Machine-learning estimates, not calculations

ML-estimated r²SCAN+rVV10 predicts that the Mg(0001)–rock salt-structured TaN(110) interface (remark: this method has passed no lab check, and failed one on pairs that react) has an ideal work of separation of 2.49 J m-2.
ML-estimated r²SCAN+rVV10 gives cubic DyH₂(111) on C15 PrMg₂(110) an ideal work of separation of 1.42 J m-2.
ML-estimated r²SCAN+rVV10 predicts that orthorhombic Ru₄Si₃(001) on cubic MgSe(100) (remark: this method failed a lab check: work of separation) has an ideal work of separation of 1.12 J m-2.
ML-estimated r²SCAN+rVV10 gives the Pb(001)–RuB₂(110) interface (remark: this method has passed no lab check, and failed one on pairs that react) an ideal work of separation of 1.6 J m-2.
ML-estimated r²SCAN+rVV10 predicts that Pm-3m TmMg(110) on Fm-3m ScSe(100) has an ideal work of separation of 1.48 J m-2.
ML-estimated r²SCAN+rVV10 predicts that Pm-3m HoTl(100) on Fm-3m Pt(100) has an ideal work of separation of 5.33 J m-2.
ML-estimated r²SCAN+rVV10 gives rutile IrO₂(101) on tetragonal CuInSe₂(110) (remark: this method failed a lab check: work of separation) an ideal work of separation of 1.08 J m-2.
ML-estimated r²SCAN+rVV10 gives monoclinic TaSb₂(101̄) on wurtz-stannite Cu₂CdSiS₄(010) (remark: this method failed a lab check: work of separation) an ideal work of separation of 0.4 J m-2.
ML-estimated r²SCAN+rVV10 predicts that tetragonal Mo₅Si₃(101) on hexagonal Ta₂GaC(0001) has an ideal work of separation of 4.87 J m-2.
ML-estimated r²SCAN+rVV10 gives cubic ScPd₃(111) on trigonal MgAl₂C₂(0001) (remark: this method failed a lab check: work of separation) an ideal work of separation of 2.29 J m-2.
ML-estimated r²SCAN+rVV10 gives tetragonal ZrS(001) on TaN(101̄0) [P6̄m2] an ideal work of separation of 1.67 J m-2.
ML-estimated r²SCAN+rVV10 predicts that cubic Ca₃BiN(110) on cubic GaAs(110) has an ideal work of separation of 0.81 J m-2.
ML-estimated r²SCAN+rVV10 predicts that C49 ZrSi₂(010) on cubic LuPd(110) has an ideal work of separation of 3.16 J m-2.
ML-estimated r²SCAN+rVV10 gives cubic LiZn(110) on cubic TiRu(111) an ideal work of separation of 3.1 J m-2.
ML-estimated r²SCAN+rVV10 predicts that rhombohedral ZnPdF₆(011̄2) on orthorhombic PtF₄(100) has an ideal work of separation of 0.92 J m-2.
ML-estimated r²SCAN+rVV10 predicts that the AgMg(110)–VSi-ended V₃Si(001) interface (remark: this method has passed no lab check, and failed one on pairs that react) has an ideal work of separation of 2.58 J m-2.
ML-estimated r²SCAN+rVV10 gives Pm-3m ScPt(110) on Im-3m Na(100) an ideal work of separation of 0.98 J m-2.
ML-estimated r²SCAN+rVV10 predicts that cubic TbHg(110) on hexagonal MoC(112̄0) has an ideal work of separation of 3.19 J m-2.
ML-estimated r²SCAN+rVV10 predicts that La(111) on KBr(001) (rock salt structure) (remark: this method failed a lab check: a work of adhesion's change between two substrates) has an ideal work of separation of 0.44 J m-2.
ML-estimated r²SCAN+rVV10 predicts that anti-ThCr2Si2-type Gd₂BiO₂(001) on trigonal SiTe₂(0001) has an ideal work of separation of 2.35 J m-2.
ML-estimated r²SCAN+rVV10 gives bcc W(100) on cubic LaPd₃(110) an ideal work of separation of 4.25 J m-2.
ML-estimated r²SCAN+rVV10 gives cubic RuAl(100) on pyrochlore Ca₂Ta₂O₇(100) (remark: this method failed a lab check: work of separation) an ideal work of separation of 1.41 J m-2.
ML-estimated r²SCAN+rVV10 predicts that δ-NbN(100) on monoclinic LaVO₄(001) (remark: this method failed a lab check: work of separation) has an ideal work of separation of 1.62 J m-2.
ML-estimated r²SCAN+rVV10 gives P4/mmm TiAl(001) on P63/mmc Ta3AlC2(0001) an ideal work of separation of 5.33 J m-2.
ML-estimated r²SCAN+rVV10 gives tetragonal CrO₂(101) on hexagonal Nb₅N₆(0001) an ideal work of separation of 3.49 J m-2.
ML-estimated r²SCAN+rVV10 predicts that cubic Ca₃BiN(110) on rhombohedral Sr₂NI(0001) has an ideal work of separation of 0.38 J m-2.
ML-estimated r²SCAN+rVV10 gives hexagonal Mo₂GaC(0001) on tetragonal Cu₂HgSiTe₄(103) (remark: this method failed a lab check: work of separation) an ideal work of separation of 2.94 J m-2.
ML-estimated r²SCAN+rVV10 gives bcc Mo(100) on cubic PbSe(111) (remark: this method failed a lab check: work of separation) an ideal work of separation of 2.77 J m-2.
ML-estimated r²SCAN+rVV10 gives the Li(110)–MoO₂(1̄01) interface (remark: this method has passed no lab check, and failed one on pairs that react) an ideal work of separation of 2.45 J m-2.
ML-estimated r²SCAN+rVV10 predicts that cubic TiRu(110) on hexagonal LiO(0001) (remark: this method failed a lab check: work of separation) has an ideal work of separation of 1.64 J m-2.
ML-estimated r²SCAN+rVV10 gives orthorhombic Y₃Ge₄(001) on fcc Pt(110) an ideal work of separation of 4.7 J m-2.
ML-estimated r²SCAN+rVV10 predicts that tetragonal Y₂BiO₂(001) on perovskite CaSnO₃(010) (remark: this method failed a lab check: work of separation) has an ideal work of separation of 3.28 J m-2.